Output of a DFT surrogate for possibly hypothetical materials

At the ML-HSE06 level, V2Zr4O13 in P1 shows an estimated energy gap of 3.8 eV.

At the ML-DD-r²SCANH with spin-orbit coupling level, Cs10SnPS8I4 in Imm2 shows an estimated energy gap of 3.6 eV.

According to ML-HSE06, CsPdSn2Bi2 in P3m1 has an estimated energy gap of 0.0 eV.

At the ML-HSE06 level, orthorhombic strontium actinium lithium oxide SrAc3Li4O12 in #38 shows an estimated energy gap of 0.1 eV.

According to ML-HSE06, LiCrGeS4 in P21 has an estimated energy gap of 2.4 eV.

According to ML-HSE06, triclinic zinc gold fluoride ZnAuF5 in #2 has an estimated energy gap of 3.8 eV.

At the ML-HSE06 level, trigonal lanthanum gallium indium oxide La3Ga2InO9 in #164 shows an estimated energy gap of 4.7 eV.

At the ML-HSE06 level, monoclinic ordered Ba2SrCa2Te1.5S7.5Pb4 in #12 shows an estimated energy gap of 2.0 eV.

At the ML-HSE06 level, Na4Cl3F in Fm-3m shows an estimated energy gap of 6.7 eV.

According to ML-HSE06, monoclinic C14H14CuN2O5S2 in #15 has an estimated energy gap of 3.3 eV.

According to ML-HSE06, monoclinic Al2GaAg4Ge3O12Cl in #9 has an estimated energy gap of 3.1 eV.

At the ML-HSE06 level, trigonal intermetallic Mg4Ti9In6Cu8 in #164 shows an estimated energy gap of 0.0 eV.

At the ML-HSE06 level, monoclinic VNbAl4Li2N8 in #4 shows an estimated energy gap of 3.6 eV.

According to ML-DD-RSH-CAM with spin-orbit coupling, LaSb3S6(PS4)2 in R-3m has an estimated energy gap of 2.3 eV.

At the ML-HSE06 level, CsNa2Sc2TiSe6 in P-3m1 shows an estimated energy gap of 1.6 eV.

At the ML-HSE06 level, triclinic potassium molybdenum fluoride K2MoF8 in #1 shows an estimated energy gap of 4.1 eV.